Surrogate-model predictions

film of WC(10$\bar{1}$1) on NbRh$_{3}$(110) | estimated r2SCAN+rVV10 | work of separation 4.99 J/m²
film of Pb$_{3}$O$_{4}$(110) on CaF$_{2}$(111) | estimated r2SCAN+rVV10 | work of separation 0.3 J/m²
film of HfB$_{12}$(100) on Ba$_{3}$GeO(010) | estimated r2SCAN+rVV10 (remark: this method failed a lab check: work of separation) | work of separation 1.74 J/m²
film of Zr$_{2}$InN(0001) on Rh(110) | estimated r2SCAN+rVV10 | work of separation 5.44 J/m²
P63/mmc Os(0001) on Pm-3m SmRh(100) | estimated r2SCAN+rVV10 | work of separation 4.45 J/m²
film of HoTl(100) on K$_{3}$AuO(100) | estimated r2SCAN+rVV10 (remark: this method failed a lab check: work of separation) | work of separation 1.22 J/m²
film of CrSb(10$\bar{1}$0) on MgGeP$_{2}$(110) | estimated r2SCAN+rVV10 (remark: this method failed a lab check: work of separation) | work of separation 1.61 J/m²
I4/mmm ZrH2(112) on P4/mcc TaTe4(100) | estimated r2SCAN+rVV10 | work of separation 1.38 J/m²
P-3m1 SiTe2(0001) on Fddd TiGe2(010) | estimated r2SCAN+rVV10 | work of separation 1.07 J/m²
I4/m Nb5Se4(110) on Pm-3m LuPd(100) | estimated r2SCAN+rVV10 | work of separation 2.26 J/m²
Fm-3m ScS(100) on P42/mnm MoO2(001) | estimated r2SCAN+rVV10 | work of separation 1.78 J/m²
film of ThSe(100) on HfSi(110) | estimated r2SCAN+rVV10 | work of separation 1.65 J/m²
film of V$_{3}$Ge(110) on Ru(10$\bar{1}$1) | estimated r2SCAN+rVV10 | work of separation 5.82 J/m²
film of Ag(111) on AlAs(110) | estimated r2SCAN+rVV10 (remark: this method failed a lab check: work of separation) | work of separation 1.15 J/m²
film of Ge(111) on Mg$_{3}$NF$_{3}$(100) | estimated r2SCAN+rVV10 | work of separation 0.77 J/m²
film of Co$_{2}$AlSi$_{2}$(11$\bar{2}$0) on Ti$_{3}$AlC(110) | estimated r2SCAN+rVV10 | work of separation 3.84 J/m²